Na3Si2SnH9 [R3] was studied in ML-r2SCAN, where its F$_{vib}$ including zero-point energy at 100 K equals 133 meV/atom.